Values estimated by a neural network for possibly hypothetical materials:

When Er12Mo5C15 (space group P-62m) is calculated with ML-r²SCAN, the DOS at the Fermi level (SOC included) is 0.26 per eV per atom.